Machine-learning estimates, not calculations

- Fddd Ag2SeO4(011) on R-3m CuAlO2(01-12): ML-estimated r2SCAN+rVV10 work of separation 1.1 J/m²
- CoAl(110) deposited on NiSi(111): ML-estimated r2SCAN+rVV10 (remark: this method has passed no lab check, and failed one on pairs that react) work of separation 3.6 J/m²
- D019 Ti3Al(0001) on top of cubic ZrO2(111): ML-estimated r2SCAN+rVV10 (remark: this method failed a lab check: work of separation) work of separation 2.3 J/m²
- tetragonal TiH2(101) on top of B2 HoHg(100): ML-estimated r2SCAN+rVV10 work of separation 2.3 J/m²
- Pnma Pd3B(001) on Ibam V6Si5(110): ML-estimated r2SCAN+rVV10 work of separation 3.6 J/m²
- Cu3Au(111) deposited on NbB(111): ML-estimated r2SCAN+rVV10 (remark: this method has passed no lab check, and failed one on pairs that react) work of separation 3.3 J/m²
- Zr(0001) on Ta2O5(100) (B-type pentoxide structure): ML-estimated r2SCAN+rVV10 (remark: this method failed a lab check: a work of adhesion's change between two substrates) work of separation 3.1 J/m²
- monoclinic TaAs2(20-1) on top of orthorhombic ZrGe2(010): ML-estimated r2SCAN+rVV10 work of separation 2.4 J/m²